# Approximate values from a learned model for possibly hypothetical materials (not first-principles results)

- Be4MnSi4V20Zn3 (space group Pmm2, no. 25): ML-DFT-r2SCAN bulk modulus 159 GPa
- hexagonal titanium(0001) on orthorhombic yttrium fluoride (010): ML-r²SCAN+rVV10 (remark: this method failed a lab check) work of separation 1.06 J/m²